face-centered cubic Ag (111) on hexagonal CuScO<sub>2</sub> (10-10) was studied in ML-r2SCAN+rVV10 with HSE06 band edges (remark: this method failed a lab check), where its n-type Schottky barrier height equals 1.77 eV. Within ML-r2SCAN+rVV10 with HSE06 band edges, Fm-3m ZrN(100) on Pnma ScAlO3(100) (remark: this method failed a lab check) is found to have an n-type Schottky barrier height of 1.71 eV. Within ML-r2SCAN+rVV10 with HSE06 band edges, monoclinic Pt<sub>3</sub>Si (10-1) on CrVO4-type InVO<sub>4</sub> (011) (remark: this method failed a lab check) is found to have an n-type Schottky barrier height of 1.50 eV. α-W (100) on ReO3-type ScF<sub>3</sub> (110) was studied in ML-r2SCAN+rVV10 with HSE06 band edges (remark: this method failed a lab check), where its n-type Schottky barrier height equals 2.07 eV. Cmcm SrSn(010) on R-3m NaErS2(10-14) was studied in ML-r2SCAN+rVV10 with HSE06 band edges (remark: this method failed a lab check; 4f levels left out), where its n-type Schottky barrier height equals 0.24 eV. hexagonal Zr (0001) on high-temperature BaSiO<sub>3</sub> (001) was studied in ML-r2SCAN+rVV10 with HSE06 band edges (remark: this method failed a lab check), where its n-type Schottky barrier height equals 1.02 eV. D019 Ti<sub>3</sub>Al (10-10) on hexagonal YCuO<sub>2</sub> (11-22) was studied in ML-r2SCAN+rVV10 with HSE06 band edges (remark: this method failed a lab check), where its n-type Schottky barrier height equals 1.44 eV. Within ML-r2SCAN+rVV10 with HSE06 band edges, P6/mmm TaB2(10-12) on Pnma MoO3(100) (remark: this method failed a lab check) is found to have an n-type Schottky barrier height of 0.20 eV. Within ML-r2SCAN+rVV10 with HSE06 band edges, cubic LaH<sub>2</sub> (110) on cubic SrF<sub>2</sub> (111), fit 2 (remark: this method failed a lab check) is found to have an n-type Schottky barrier height of 1.24 eV. I41/amd YSi2(103) on I-42d MgSiAs2(101) was studied in ML-r2SCAN+rVV10 with HSE06 band edges (remark: this method failed a lab check), where its n-type Schottky barrier height equals 0.89 eV. Within ML-r2SCAN+rVV10 with HSE06 band edges, trigonal Ta<sub>2</sub>C (0001) on orthorhombic Ca<sub>2</sub>Ge (100) (remark: this method failed a lab check) is found to have an n-type Schottky barrier height of 0.15 eV. Within ML-r2SCAN+rVV10 with HSE06 band edges, antiperovskite Ti<sub>3</sub>AlC (100) on cubic PtP<sub>2</sub> (100) (remark: this method failed a lab check) is found to have an n-type Schottky barrier height of 0.92 eV. Within ML-r2SCAN+rVV10 with HSE06 band edges, orthorhombic ScSi (111) on tetragonal BaSe<sub>3</sub> (001) (remark: this method failed a lab check) is found to have an n-type Schottky barrier height of 0.54 eV. cubic LaS (100) on hexagonal GaN (11-20) was studied in ML-r2SCAN+rVV10 with HSE06 band edges (remark: this method failed a lab check), where its n-type Schottky barrier height equals 0.73 eV. P63/mmc AlTi4N3(0001) on Fm-3m NaF(100) was studied in ML-r2SCAN+rVV10 with HSE06 band edges (remark: this method failed a lab check), where its n-type Schottky barrier height equals 1.59 eV. Within ML-r2SCAN+rVV10 with HSE06 band edges, P21/m Nb2Se3(10-1) on P21/m ZrSe3(001) (remark: this method failed a lab check) is found to have an n-type Schottky barrier height of 0.28 eV. Within ML-r2SCAN+rVV10 with HSE06 band edges, α-W (100) on cubic InSb (110) (remark: this method failed a lab check) is found to have an n-type Schottky barrier height of -0.16 eV. tetragonal Nb<sub>3</sub>Si<sub>2</sub> (110) on tetragonal CuAlSe<sub>2</sub> (103) was studied in ML-r2SCAN+rVV10 with HSE06 band edges (remark: this method failed a lab check), where its n-type Schottky barrier height equals 1.16 eV. Within ML-r2SCAN+rVV10 with HSE06 band edges, Im-3m Nb(111) on R3m MoS2(0001) (remark: this method failed a lab check) is found to have an n-type Schottky barrier height of 0.62 eV. Within ML-r2SCAN+rVV10 with HSE06 band edges, bct In (001) on hexagonal NaO (10-10) (remark: this method failed a lab check) is found to have an n-type Schottky barrier height of 1.34 eV. Within ML-r2SCAN+rVV10 with HSE06 band edges, cubic LaPd<sub>3</sub> (111) on B1 CdO (100) (remark: this method failed a lab check) is found to have an n-type Schottky barrier height of -0.97 eV. Within ML-r2SCAN+rVV10 with HSE06 band edges, P21/c Co2Al9(001) on P63mc AlN(10-10) (remark: this method failed a lab check) is found to have an n-type Schottky barrier height of 2.58 eV. Pm-3m NiAl(110) on P63/mmc WS2(0001), fit 2 was studied in ML-r2SCAN+rVV10 with HSE06 band edges (remark: this method failed a lab check), where its n-type Schottky barrier height equals 0.64 eV. Fm-3m Cu(100) on Fm-3m KI(100) was studied in ML-r2SCAN+rVV10 with HSE06 band edges (remark: this method failed a lab check), where its n-type Schottky barrier height equals 1.65 eV. B2 NdCd (100) on tetragonal SrS<sub>2</sub> (112) was studied in ML-r2SCAN+rVV10 with HSE06 band edges (remark: this method failed a lab check; 4f levels left out), where its n-type Schottky barrier height equals 0.53 eV. cubic TaN (100) on anti-Ruddlesden-Popper Na<sub>4</sub>OI<sub>2</sub> (001), fit 2 was studied in ML-r2SCAN+rVV10 with HSE06 band edges (remark: this method failed a lab check), where its n-type Schottky barrier height equals 0.72 eV. hexagonal MoP (0001) on hexagonal K<sub>3</sub>P (10-10) was studied in ML-r2SCAN+rVV10 with HSE06 band edges (remark: this method failed a lab check), where its n-type Schottky barrier height equals 0.17 eV. P4/mmm CoPt(001) on Fm-3m GeTe(111) was studied in ML-r2SCAN+rVV10 with HSE06 band edges (remark: this method failed a lab check), where its n-type Schottky barrier height equals 0.14 eV. Within ML-r2SCAN+rVV10 with HSE06 band edges, L12 TmIn<sub>3</sub> (100) on t-ZrO<sub>2</sub> (001) (remark: this method failed a lab check; 4f levels left out) is found to have an n-type Schottky barrier height of 0.80 eV. cubic Fe (100) on tetragonal SrO<sub>2</sub> (001) was studied in ML-r2SCAN+rVV10 with HSE06 band edges (remark: this method failed a lab check), where its n-type Schottky barrier height equals 3.44 eV. rhombohedral Ni<sub>3</sub>Se<sub>2</sub> (11-20) on tetragonal SnF<sub>4</sub> (001) was studied in ML-r2SCAN+rVV10 with HSE06 band edges (remark: this method failed a lab check), where its n-type Schottky barrier height equals 0.08 eV. trigonal Ta<sub>2</sub>C (01-11) on cubic GaAs (110) was studied in ML-r2SCAN+rVV10 with HSE06 band edges (remark: this method failed a lab check), where its n-type Schottky barrier height equals 0.41 eV.